Machine-learning estimates for possibly hypothetical materials.

Calculations on Ba4 Ca2 Sn3 (#5) (temperature: 300) with ML-r²SCAN yield an isotopically pure average lattice thermal conductivity at 300 K (r2SCAN, BTE) of 0.7 W m-1 K-1. Calculations on Al1 Nb1 O3 (#29) with ML-r²SCAN yield an isotopically pure average lattice thermal conductivity at 300 K (r2SCAN, BTE) of 34 W m-1 K-1. With ML-r²SCAN, we obtain for ordered La3In0.875Ga0.125O6 (#8) (temp. 300 K) a monoisotopic lattice thermal conductivity of 3 W m-1 K-1. Calculations on Na2GeIr2S6 (C2/m) with ML-r²SCAN yield an isotopically pure average lattice thermal conductivity at 300 K (r2SCAN, BTE) of 5 W m-1 K-1. Calculations on Cu1 O3 Ra2 (#71) (temp. 300 K) with ML-r²SCAN yield a monoisotopic lattice thermal conductivity of 4 W m-1 K-1. Calculations on Na2 O4 P1 Rb1 (#121) (temperature: 300) with ML-r²SCAN yield an isotopically pure average lattice thermal conductivity at 300 K (r2SCAN, BTE) of 2.1 W m-1 K-1. Calculations on Zn2SeS (R3m) with ML-r²SCAN yield an isotopically pure average lattice thermal conductivity at 300 K (r2SCAN, BTE) of 18 W m-1 K-1. With ML-r²SCAN, we obtain for B24 C4 Ca1 Zn1 (#44) (temperature: 300) an isotopically pure average lattice thermal conductivity at 300 K (r2SCAN, BTE) of 26 W m-1 K-1.